strontium zinc selenide (Sr2Zn3Se5) in #119, Rh dopant on a Zn site; ML-HSE (remark: further charges may be stable); (+1/0) CTL above the VBM: 0.47 eV
Rb2CdPH in #11, Si dopant on a P site; ML-r²SCAN with HSE06 band edges (remark: further charges may be stable); (+1/0) CTL above the VBM: 0.43 eV